{"formula": "P in Cu at 900 K", "xc": "ML-r²SCAN", "free energy of grain boundary segregation [eV]": -0.8}
{"formula": "thallous selenate", "sg": "P6̄m2", "case": "(0001) surface plane", "xc": "ML-r²SCAN", "surface formation energy [J m⁻²]": 0.2}